Approximate values from a learned model for known or invented materials:

formula	theory	contact potential [eV]
ThN(111)/WSi2(110) junction	ML-r2SCAN+rVV10	-0.50